* Sr$_{2}$InMoNO$_{8}$ (space group No. 6): ML-r²SCAN 66 component of the elastic stiffness tensor in Voigt notation 29.4 GPa
* SrGaMoO5 (space group C2/c): ML-r²SCAN width of the largest phonon bandgap 33 cm-1
* YFeCuGa2 (space group P21/m): ML-r²SCAN resistivity–mean free path product (ρλ) 21.6 ×10⁻¹⁶ Ω m²
* Al$_{3}$Cr$_{3}$SiRh$_{8}$ (space group No. 115): ML-r²SCAN 33 component of the elastic stiffness tensor in Voigt notation 300 GPa
* VRh5Si4 (space group P4/mmm): ML-r²SCAN Poisson's ratio ν 0.311
* FePdAsO$_{6}$ (space group No. 149): ML-r²SCAN total magnon bandwidth W$_{mag}$ 14.6 meV
* C20H14Cl2S4O2 (space group P-1): ML-r2SCAN + spin-orbit coupling spin-splitting parameter α of the valence band 0.0000 eV Å
* CuBSb$_{4}$Se$_{4}$S$_{4}$ (space group No. 186), antimony vacancy ($\mathrm{V_{Sb}}$), in the growth that favours it most: ML-r2SCAN+rVV10 with HSE06 band edges (remark: further charges may be stable) energy of formation for net charge 0 with the electron chemical potential at the VBM 1.55 eV